Values estimated by a neural network for possibly hypothetical materials (not first-principles results).

At the ML-r2SCAN+U level, orthorhombic Ga2NdO5 (space group Pbam) shows a Poisson ratio of 0.311.
According to ML-r²SCAN, Sr2Ir5La4 (space group Fmmm) has a Poisson ratio of 0.367.